Surrogate-model predictions

At the ML-estimated r²SCAN+rVV10 level, LaGa2(0001) on a strontium dialuminate (110) substrate (remark: this method failed a lab check: work of separation) shows a work of separation per unit area of 1.86 J/m².
According to ML-estimated r²SCAN+rVV10, I-42d CuGaS2(110) on Pn-3m SiC2N4(110) has a work of separation per unit area of 0.3 J/m².
According to ML-estimated r²SCAN+rVV10, Ni3Sn4(001) on an YPt3(110) substrate has a work of separation per unit area of 3.34 J/m².
At the ML-estimated r²SCAN+rVV10 level, Cmcm LaRh(010) on Pnma PtGe(001) shows a work of separation per unit area of 2.49 J/m².
At the ML-estimated r²SCAN+rVV10 level, chromium dioxide (100) on a TiRu(100) substrate shows a work of separation per unit area of 4.45 J/m².
At the ML-estimated r²SCAN+rVV10 level, ytterbium(110) on an YPt2(111) substrate shows a work of separation per unit area of 2.72 J/m².
According to ML-estimated r²SCAN+rVV10, molybdenum diselenide (0001) on a barium fluoride (110) substrate has a work of separation per unit area of 0.26 J/m².
According to ML-estimated r²SCAN+rVV10, lanthanum gallate (100) on a lanthanum tantalate (100) substrate has a work of separation per unit area of 1.58 J/m².
At the ML-estimated r²SCAN+rVV10 level, Ni3Sn4(100) on a thallium fluoride (100) substrate (remark: this method failed a lab check: work of separation) shows a work of separation per unit area of 0.8 J/m².
According to ML-estimated r²SCAN+rVV10, barium orthostannate (001) on a MgSe2(100) substrate has a work of separation per unit area of 0.4 J/m².
At the ML-estimated r²SCAN+rVV10 level, ditantalum boride (211) on an YMg(100) substrate shows a work of separation per unit area of 3.06 J/m².
According to ML-estimated r²SCAN+rVV10, zirconium monogermanide (010) on a monoclinic alumina(100) substrate (remark: this method failed a lab check: work of separation) has a work of separation per unit area of 0.68 J/m².
According to ML-estimated r²SCAN+rVV10, PtCoO2(0001) on a cadmium metaarsenate (10-10) substrate (remark: this method failed a lab check: work of separation) has a work of separation per unit area of 3.37 J/m².
According to ML-estimated r²SCAN+rVV10, a film of thallium(0001) on zirconium silicate (101) (remark: this method failed a lab check: a work of adhesion's change between two substrates) has an interface separation energy of 0.78 J/m².
According to ML-estimated r²SCAN+rVV10, BaNbO3(111) on a hexagonal niobium nitride (10-11) substrate has a work of separation per unit area of 2.73 J/m².
At the ML-estimated r²SCAN+rVV10 level, Fm-3m HgPo(100) on Pa-3 ZnSe2(100) (remark: this method failed a lab check: work of separation) shows a work of separation per unit area of 0.54 J/m².
According to ML-estimated r²SCAN+rVV10, Pm-3n Nb3Sn(100) on P63/mmc Pt2Si3(10-10) has a work of separation per unit area of 3.54 J/m².
According to ML-estimated r²SCAN+rVV10, copper dialuminide (211) on a strontium disulfide (001) substrate (remark: this method failed a lab check: work of separation) has a work of separation per unit area of 1.97 J/m².
According to ML-estimated r²SCAN+rVV10, ditantalum boride (001) on a sodium chloride (100) substrate (remark: this method failed a lab check: work of separation) has a work of separation per unit area of 0.42 J/m².
According to ML-estimated r²SCAN+rVV10, gold(110) on a β-Co(111) substrate has a work of separation per unit area of 2.85 J/m².
At the ML-estimated r²SCAN+rVV10 level, P6/mmm MgB2(10-11) on Pm-3m MgAg(111) shows a work of separation per unit area of 1.76 J/m².
According to ML-estimated r²SCAN+rVV10, titanium monosilicide (110) on a rubidium hexachlorotellurate (110) substrate (remark: this method failed a lab check: work of separation) has a work of separation per unit area of 1.08 J/m².
At the ML-estimated r²SCAN+rVV10 level, Pt(111) on WSi2(101) (molybdenum disilicide structure) (remark: this method has passed no lab check, and failed one on pairs that react) shows an interface separation energy of 4.47 J/m².
According to ML-estimated r²SCAN+rVV10, tantalum diboride (10-12) on a cesium peroxide (010) substrate (remark: this method failed a lab check: work of separation) has a work of separation per unit area of 1.65 J/m².
At the ML-estimated r²SCAN+rVV10 level, zinc monoarsenide (100) on a KLaO2(10-14) substrate shows a work of separation per unit area of 0.55 J/m².
According to ML-estimated r²SCAN+rVV10, palladium monotelluride (10-10) on a lead selenide (100) substrate (remark: this method failed a lab check: work of separation) has a work of separation per unit area of 0.42 J/m².
At the ML-estimated r²SCAN+rVV10 level, P6/mmm ScB2(10-11) on Pm-3m FeCo(110) shows a work of separation per unit area of 4.1 J/m².
At the ML-estimated r²SCAN+rVV10 level, Ti5Si4(100) on a Nb3B2(100) substrate shows a work of separation per unit area of 4.8 J/m².
At the ML-estimated r²SCAN+rVV10 level, IrGe4(10-11) on a zirconium disulfide (0001) substrate (remark: this method failed a lab check: work of separation) shows a work of separation per unit area of 0.46 J/m².
At the ML-estimated r²SCAN+rVV10 level, titanium disilicide (010) [Cmcm] on a divanadium carbide (110) substrate shows a work of separation per unit area of 4.84 J/m².
According to ML-estimated r²SCAN+rVV10, Fddd TiSi2(001) on Fm-3m LaH2(110) has a work of separation per unit area of 1.83 J/m².
According to ML-estimated r²SCAN+rVV10, NdMg2(110) on an A15 tungsten(110) substrate has a work of separation per unit area of 3.36 J/m².